A fitted model's guesses (not calculations)

At the ML-r2SCAN with HSE06's shift level, glassy S30Sb49Y21 (remark: a learned potential made the glass; this method failed a lab check) shows an estimated Tauc gap of 0.93 eV.
At the ML-r2SCAN with HSE06's shift level, glassy Na0.74W0.17Zn0.09O0.97 (remark: a learned potential made the glass; this method failed a lab check) shows an estimated Tauc gap of 4.04 eV.